Machine-learning estimates, not calculations

Calculations on Ta_B-Ca_B in zinc-blende BN with ML-HSE06 yield a binding energy (positive if they attract) (between neutral defects) of 4.39 eV. Calculations on F_i-Cu_i in zinc-blende Si0.5Ge0.5 (an ordered alloy) with ML-estimated HSE06 yield a binding energy (positive if they attract) (Cu_i(+1) + F_i(-1) → Cu_i–F_i(0)) of 0.6 eV. Calculations on interstitial Be next to interstitial Be in wurtzite GaN [P63mc] with ML-estimated HSE06 yield a binding energy (positive if they attract) (Be_i(+2) + Be_i(+2) + 2 e⁻ → Be_i–Be_i(+2)) of -0.2 eV. With ML-predicted HSE06, we obtain for Mn_i-H_i in 2H-AlN a binding energy (positive if they attract) (H_i(+1) + Mn_i(+3) → H_i–Mn_i(+4)) of -1.23 eV. Calculations on K_i-P_Si in α-quartz SiO2 [#154] with ML-predicted HSE06 yield a binding energy (positive if they attract) (P_Si(-1) + K_i(+1) → P_Si–K_i(0)) of 2.17 eV. Calculations on H_i-Mn_Mg in MgO [#225] with estimated HSE06 yield a binding energy (positive if they attract) (between neutral defects) of 1.44 eV. With estimated HSE06, we obtain for Li on Hf's site next to interstitial O in monoclinic HfO2 [P21/c] a binding energy (positive if they attract) (between neutral defects) of 1.75 eV. Calculations on Cu on Zn's site next to Lu on Zn's site in wurtzite ZnO [P63mc] with surrogate HSE06 yield a binding energy (positive if they attract) (Cu_Zn(0) + Lu_Zn(+1) + e⁻ → Cu_Zn–Lu_Zn(0)) of 0.4 eV.